Throughout this document, values are a machine-learned model's estimates of what the named functional would produce, not calculations or measurements. Some random noise has been added.

In this work, the work of separation for the Al₃Sc(111)/FeB-type HfSi(210) boundary decorated with Si at a dose of 5.7e14 cm^-2 (remark: not checked against measurements) at the surrogate r²SCAN level is 1.92 J/m2.
The short answer is that the surrogate HSE binding energy for neutral pair from neutral constituents (positive = bound) for Mo on Si's site next to interstitial Li in diamond cubic Si (Fd-3m) is 1.5 eV.
The best-site segregation energy (interface minus semiconductor interior) obtained with surrogate r²SCAN for the Cr interstitial at an interface site in the AuGa/SiGe(100) stack (remark: an idealized interface) is -1.4 eV.
The surrogate HSE data give the binding energy E_b for neutral pair from neutral constituents (> 0 is attractive) for the Hf-Ru pair (Hf_i–Ru_i) in GaP as 1.4 eV.
With surrogate HSE, the pairing energy (positive if bound) for neutral pair from neutral constituents for the Hf_i-Pt_i complex in rutile germanium oxide is -0.3 eV.
Evaluating the relaxed work of separation (impurity left on the energetically preferred surface) for Fe(110) deposited over N at an areal density of 6.0 nm^-2 on Hf-terminated orthorhombic perovskite-type SrHfO₃(010) (remark: not checked against measurements) with surrogate r²SCAN gives 1.4 J/m2.
We consider In on a host lattice site sitting between the ScRh film and the Si(100) surface (remark: an idealized interface), for which the surrogate r²SCAN segregation energy (negative when the best interface site is more stable than a site inside the semiconductor) is -1.7 eV.
Evaluating the binding energy E_b for neutral defects (positive means attraction) for P on Zn's site next to interstitial H in zinc-blende ZnSe (F-43m) with surrogate HSE gives 2.61 eV.
We report the surrogate r²SCAN work of separation (relaxed, with the impurity staying on whichever surface gives the lower energy) for Cu(111)/zircon-type HfSiO₄(101) with Mn impurities at 6.9e14 cm⁻² between film and substrate (remark: not checked against measurements) as about 1.60 J/m2.
Going by surrogate HSE, the pair binding energy (isolated defects minus complex) for neutral pair from neutral constituents for Mg on Ti's site next to Se on O's site in tetragonal SrTiO3 (I4/mcm) should be 1.0 eV.
In this work, the relaxed separation work for Cu(001) on aluminium diboride-type MgB₂(101̄1) with 2.5 N atoms per square nanometre trapped beneath the film (remark: this method has passed no lab check, and failed one on pairs that react) at the surrogate r²SCAN+rVV10 level is 2.49 J/m2.
The surrogate r²SCAN+rVV10 work of separation (relaxed separated slabs minus the joined interface, per unit area, with the impurity on its preferred side) for bismite-type Bi₂O₃(1̄01) covered first with an amount of B equivalent to 1/4 ML and then with Ni(111) (remark: this method failed a lab check: a work of adhesion's change between two substrates) is 1.4 J/m2.
For reference, the surrogate r²SCAN interface segregation energy for Pt at an interstitial site at the boundary between Ge(111) and a film of Pd₂Si (Fe2P type) (remark: an idealized interface) is -2.39 eV.
In the surrogate HSE description of the BiSe2V complex in diamond cubic Si (Fd-3m), the total binding energy (fully separated minus clustered, neutral charge states throughout) is about 7.3 eV.
The value we adopt for the surrogate HSE association energy for neutral defects (energy released on pairing) of the arsenic–palladium complex (As_Ge–Pd_Si) in zinc-blende SiGe (alloy in an ordered configuration) is about 1.97 eV.
